Neural-network predictions for real and hypothetical materials

We ran ML-r²SCAN on BaMg4Pt (No. 51) and found that its imaginary dielectric function ε2 (interband only) at 5 eV is 2.82.
When Au18LaSb12Sr2 (No. 160) is calculated with ML-r²SCAN, the imaginary dielectric function ε2 (interband only) at 5 eV is 5.92.
When LaNd4 (No. 166) is calculated with ML-r²SCAN, the imaginary dielectric function ε2 (interband only) at 5 eV is 3.12.
We ran ML-r²SCAN on Ba3GaSc2 (No. 164) and found that its imaginary dielectric function ε2 (interband only) at 5 eV is 3.16.
We ran ML-r²SCAN on AuCaGeLaRh2Ta8 (No. 87) and found that its imaginary dielectric function ε2 (interband only) at 5 eV is 9.8.
When Pd2Ti2Zn (No. 127) is calculated with ML-r²SCAN, the imaginary dielectric function ε2 (interband only) at 5 eV is 9.2.
We ran ML-r²SCAN on AlRhTh (No. 189) and found that its imaginary dielectric function ε2 (interband only) at 5 eV is 10.3.
We ran ML-r²SCAN on Mo4RhAg3 (P4/mmm) and found that its imaginary dielectric function ε2 (interband only) at 5 eV is 8.7.
When CuO2Sn (No. 166) is calculated with ML-r²SCAN, the imaginary dielectric function ε2 (interband only) at 5 eV is 4.40.
We ran ML-r²SCAN on Al3Ga3Zr2 (No. 47) and found that its imaginary dielectric function ε2 (interband only) at 5 eV is 12.5.
When GeLaRh4 (No. 107) is calculated with ML-r²SCAN, the imaginary dielectric function ε2 (interband only) at 5 eV is 7.75.
When Al3PdTi12 (No. 123) is calculated with ML-r²SCAN, the imaginary dielectric function ε2 (interband only) at 5 eV is 6.81.
When Ag3Dy2Te8 (No. 164) is calculated with ML-r2SCAN+rVV10, the imaginary dielectric function ε2 (interband only) at 5 eV is 7.83.
We ran ML-r²SCAN on TiMnAl (Imma) and found that its imaginary dielectric function ε2 (interband only) at 5 eV is 8.42.
When Ca2NiSb2 (No. 12) is calculated with ML-r2SCAN+rVV10, the imaginary dielectric function ε2 (interband only) at 5 eV is 7.50.
When AlPt2Si (No. 225) is calculated with ML-r²SCAN, the imaginary dielectric function ε2 (interband only) at 5 eV is 7.87.
We ran ML-r²SCAN on Al6CoMg (No. 123) and found that its imaginary dielectric function ε2 (interband only) at 5 eV is 5.74.
When AuGePdSc (No. 164) is calculated with ML-r²SCAN, the imaginary dielectric function ε2 (interband only) at 5 eV is 8.28.
When Al4N2P6S3Sc17 (No. 160) is calculated with ML-r²SCAN, the imaginary dielectric function ε2 (interband only) at 5 eV is 8.28.
When AgInZr2 (No. 64) is calculated with ML-r²SCAN, the imaginary dielectric function ε2 (interband only) at 5 eV is 8.5.
We ran ML-r²SCAN on Ga3Ti2V2 (No. 65) and found that its imaginary dielectric function ε2 (interband only) at 5 eV is 10.4.
When FeMg4MoPt2 (No. 191) is calculated with ML-r²SCAN, the imaginary dielectric function ε2 (interband only) at 5 eV is 5.92.
When Hf2Hg2Rh3S12 (No. 166) is calculated with ML-r²SCAN, the imaginary dielectric function ε2 (interband only) at 5 eV is 8.35.
When cerium antimonide (No. 119) is calculated with ML-r2SCAN+rVV10, the imaginary dielectric function ε2 (interband only) at 5 eV is 9.7.